Estimates, from a fitted model

Columns: ML-estimated bandgap [eV]; ML-estimated θ_D [kelvins]; ML-estimated thermal expansion coefficient [ppm/K]; ML-estimated thermal conductivity [W/(m K)]; ML-estimated shear modulus [GPa]
CsLa2Br7 5.40 149 30.3 0.50 9.6
Co<sub>0.98</sub>Mg<sub>0.02</sub>F<sub>2</sub> 5.60 429 11.7 4.93 36.6
MgGeP<sub>2</sub> 2.08 400 4.3 21.5 32.9
K<sub>2.4</sub>Na<sub>0.6</sub>Sb 1.04 189 33.8 0.93 7.8
Na<sub>0.98</sub>Tl<sub>0.02</sub>S 2.09 284 31.6 1.24 12.7
RbHf<sub>0.52</sub>W<sub>1.48</sub>O<sub>6</sub> 3.52 292 10.7 1.84 38.1
I-42d Zn0.1Te2SbCu0.9 0.59 182 13.0 1.37 17.3
BaSiCu<sub>2</sub>O<sub>4</sub> 2.92 358 11.5 1.53 36.7
Ag<sub>5</sub>As<sub>0.01</sub>Sb<sub>0.99</sub>S<sub>4</sub> 1.58 147 18.6 0.229 10.1
Ca<sub>3</sub>Bi<sub>0.99</sub>Sb<sub>0.01</sub>N 0.96 346 13.9 2.47 49.9
Cu<sub>1.5</sub>Ag<sub>0.5</sub>ZnSnSe<sub>4</sub> 0.98 232 8.8 1.67 22.9
BiSBr0.16Cl0.84 1.87 164 20.6 0.78 15.1
CaSrSO 4.35 372 13.5 4.61 40.8
Al<sub>2</sub>As<sub>4</sub>Ca<sub>3</sub> 1.59 317 12.4 2.58 33.6
Mn<sub>1.65</sub>Ni<sub>0.35</sub>P<sub>2</sub>S<sub>6</sub> 2.38 252 13.3 4.30 18.7
CdO<sub>0.8</sub>S<sub>0.2</sub> 1.94 281 11.7 4.10 35.3
P21/c CaSi3O7 7.77 672 6.4 2.90 64
Al<sub>2</sub>S<sub>4</sub>Sr 4.96 337 12.3 2.29 25.2
Ba4Fe2Se4Cl5 1.83 211 17.2 1.08 17.4
Hf<sub>0.9</sub>Ti<sub>0.1</sub>Se<sub>2</sub> 0.86 194 13.4 3.74 23.6
TaKS<sub>3</sub> 1.12 222 21.8 1.25 18.4
K<sub>3</sub>Ta<sub>2</sub>P<sub>0.05</sub>As<sub>0.95</sub>S<sub>11</sub> 2.21 203 27.7 0.95 11.2
Nb<sub>2</sub>GdBO<sub>8</sub> 4.47 463 6.6 2.92 61
NaSbH<sub>2</sub>O<sub>4</sub> 4.04 430 18.5 2.76 35.6